All values below are estimates from a machine-learned model of what the named method would give, not calculations or measurements. Some random noise has been added.

With the ML-predicted r2SCAN+rVV10 functional, the work of separation (relaxed separated slabs minus the joined interface, per unit area, with the impurity on its preferred side) for Cu(111) on Sc-ended aluminium diboride-type ScB2(0001) with 2.6 atoms of Ti per square nanometre between them (remark: this method has passed no lab check, and failed one on pairs that react) works out to 3.8 J/m².
Next is the interface between Ni(111) and TiO2(101) (rutile structure) containing C at a coverage of 0.33 ML (remark: this method failed a lab check: a work of adhesion's change between two substrates), where ML-predicted r2SCAN+rVV10 puts the relaxed work of separation (cost per unit area of detaching the film, with the impurity on the more favourable face) at about 1.0 J/m2.
In this work, the relaxed interfacial work of separation for the Cr(110)/Na2O(111) (antifluorite structure) interface with 1.3e15 atoms/cm² of S (remark: this method failed a lab check: a work of adhesion's change between two substrates) at the ML-predicted r2SCAN+rVV10 level is 0.7 J/m2.
The ML-predicted r2SCAN+rVV10 data give the relaxed work of separation for Ta(110) bonded to MoN(10-10) (δ-MoN structure) with H impurities at 3.1e14 cm⁻² in between (remark: this method has passed no lab check, and failed one on pairs that react) as about 4.0 J/m2.
ML-predicted r2SCAN | the Zn(0001)/C-ended tungsten carbide-type WC(0001) boundary decorated with 11.7 atoms of F per square nanometre (remark: not checked against measurements) | impurity-modified work of separation | about 1.91 J/m2
Within the ML-predicted r2SCAN+rVV10 approximation, the relaxed film-substrate work of separation for an interface holding H at a dose of 8.9e14 cm^-2 between Cu(111) and aluminium diboride-type MgB2(10-11) (remark: this method has passed no lab check, and failed one on pairs that react) takes the value 1.2 J/m2.
At the ML-predicted r2SCAN+rVV10 level, the relaxed separation work (lower of the values for leaving the impurity on the film or on the substrate) for W(110) on Si-ended 312 MAX-type Ti3SiC2(0001) with an amount of Cl equivalent to 0.58 ML between them (remark: this method has passed no lab check, and failed one on pairs that react) is about 0.42 J/m².
Based on ML-predicted r2SCAN, the film-substrate work of separation (including relaxation, with the impurity remaining on the surface where it is more stable) for the interface between CuAu(101) and Hf-ended HfB2(0001) (aluminium diboride structure) containing 3/4 ML of S (remark: not checked against measurements) is estimated at about 0.6 J/m².
ML-predicted r2SCAN | the Mo(110)/V-ended cubic perovskite-type SrVO3(001) junction incorporating 9.1 atoms of Zr per square nanometre (remark: not checked against measurements) | interfacial work of separation (both surfaces relaxed, impurity retained by the one that binds it more strongly) | about 2.6 J/m2
For the relaxed separation energy per unit area of the Nb(110)/rock salt-type TiN(110) interface with 2/3 ML of S (remark: this method has passed no lab check, and failed one on pairs that react), ML-predicted r2SCAN+rVV10 yields about 2.2 J/m².
ML-predicted r2SCAN+rVV10 predicts the work of separation (relaxed, with the impurity staying on whichever surface gives the lower energy) for a layer of Cu(111) on a substrate of β-gallia-type Ga2O3(100) with 7.6 atoms/nm² of O sandwiched between them (remark: this method failed a lab check: a work of adhesion's change between two substrates) to be 0.9 J/m².
The ML-predicted r2SCAN+rVV10 functional places the film-substrate work of separation (including relaxation, with the impurity remaining on the surface where it is more stable) for the Pb(001)/TiO2-ended cubic perovskite-type SrTiO3(001) junction incorporating Cl at 6.6 atoms per nm² (remark: this method failed a lab check: a work of adhesion's change between two substrates) at about 0.9 J/m².
The relaxed separation work that ML-predicted r2SCAN+rVV10 assigns to In(101) in contact with MoB2(10-14) (rhombohedral MoB2 structure) across an interface containing 0.60 ML of F (remark: this method has passed no lab check, and failed one on pairs that react) is about 1.3 J/m².
For the relaxed work of separation of Rh(001)/HfO2(001) (tetragonal zirconia structure) with 12.6 atoms of B per square nanometre between film and substrate (remark: this method failed a lab check: a work of adhesion's change between two substrates), ML-predicted r2SCAN+rVV10 yields about 2.0 J/m².
The ML-predicted r2SCAN value of the relaxed interfacial work of separation for B-type pentoxide-type Ta2O5(111) coated with In(101), with a sheet density of 3.0e14 B atoms per cm² at the boundary (remark: not checked against measurements) is 0.62 J/m².
The ML-predicted r2SCAN+rVV10 value of the separation energy per unit area (after relaxation, impurity kept on the side that minimizes the energy) for TiN(001) in contact with Al-ended 211 MAX-type Ti2AlC(0001) across an interface containing S at an areal density of 11.4 nm^-2 (remark: this method has passed no lab check, and failed one on pairs that react) is about 1.4 J/m².
The relaxed work of separation (cost per unit area of detaching the film, with the impurity on the more favourable face) for the Nb(110)/TiAl-ended Ti3AlC(111) (antiperovskite structure) stack with B at a dose of 3.3e14 cm^-2 between the layers (remark: this method has passed no lab check, and failed one on pairs that react), according to ML-predicted r2SCAN+rVV10, is about 5.0 J/m2.
What does ML-predicted r2SCAN+rVV10 give for the relaxed work of adhesion of Al3Sc(111) on C49-type TiSi2(111) with N at a coverage of 0.19 ML between them (remark: this method has passed no lab check, and failed one on pairs that react)? 2.1 J/m2.
